Values estimated by a neural network (not calculations).

- amorphous 81HfO2·13.1Ta2O5·6Li2O: ML-r²SCAN (remark: a learned potential made the glass) low-frequency dielectric constant 18.9
- cubic Ca3YAs3 [P2_13], (210) face: ML-r²SCAN surface formation energy 0.97 J m⁻²